Estimates, from a fitted model

# ML-estimated E_g [eV]; ML-estimated volume per atom [Å³/atom]; ML-estimated Young's modulus [GPa]
Bi7 Cl11 O5 | 3.19 22 47.5
Sc0.55Al0.45N | 3.08 10.5 340
As2 Cs2 Ho2 S9 | 2.46 28 31.3
Ag2 Ge1 Sr1 Te4 | 0.83 30 32.7
Ba3Lu2(AsS4)4 | 2.48 25 40.8
Ca2 Dy2 Hg1 O8 Ru1 | 1.78 13.3 146
Br2 O5 Zn6 | 3.67 15.9 73
Ag2 Cl5 La1 | 4.47 25 27.0
Sr2Ni0.1Zn0.9TeO6 | 4.09 12.5 134
Ca3Al2P4 | 2.00 22 93
I4/m Mg0.05Mn0.95O2 | 1.25 10.4 177
Ca3Cu2Cl1.8Br0.2O4 | 1.44 14.7 106
B1 O12 Sb3 Sc2 | 3.89 11.6 188
Li2Ge0.9Si0.1TeO6 | 4.72 10.4 141
Cl1 Pt1 Se1 | 1.33 21 47.5
As2 Ga8 Te1 | 0.88 22 75
Ba3P2Se8 | 2.26 29 40.3
Cs0.04Rb1.96Se | 2.48 43 17.3
K1 La1 Si1 Te4 | 1.81 36 24.8
Dy1 O8 Sb2 Y1 | 4.12 12.9 166
La2.25Tb0.75CuBiSe7 | 1.13 26 70
tetragonal Cs2 Ni1 O2 Se2 Sr2 (I4/mmm) | 1.56 27 44.5
Cu2ZnSnS1.13Se2.87 | 1.17 22 69
Li6 Nd2 O21 Se3 W3 | 4.06 13.0 77